Estimates from a network trained on simulations (not calculations).

- Ca6LaSm2Ge12 [P63mc]: ML-r2SCAN, quasi-harmonic to first order direction-averaged linear expansion coefficient αL(300 K) computed with the r2SCAN functional 14 10⁻⁶/K
- Nb [Im-3m], dilute La solute: ML-r²SCAN enthalpy of solution from the pure element 2.0 eV